P21/c MoO2(10-1)/Cmc21 Cs2Se3(010) interface by ML-r²SCAN+rVV10 with HSE06 band edges (remark: this method failed a lab check) → electron barrier 1.08 eV
Fm-3m Ca(100)/Pnnm FeAs2(101) interface by ML-r²SCAN+rVV10 with HSE06 band edges (remark: this method failed a lab check) → electron barrier 0.76 eV